Estimates, from a fitted model

# ML-estimated C44 [GPa]; ML-estimated volume per atom [Å³]; ML-estimated isotropic shear modulus [GPa]; ML-estimated thermal conductivity λ [W m⁻¹ K⁻¹]
Al0.8Co6.32Rh0.66W0.22 (Pm-3m) = 136 11.83 80 25.2
Dy0.06Y0.94VO4 = 47.7 13.33 52 8.7
LuSeCl = 12.6 27.2 19 3.69
RbBa2SrZr2F15 = 21.2 15.30 22 1.09
B2GeMo5 = 163 12.71 140 22.0
Ni3.04Al0.88Ta0.072Nb0.008 = 127 11.45 80 21.0
K4AuI3Cl4 = 4.78 34.0 6.1 0.489
SrDyI5 = 5.7 42.6 7.6 0.50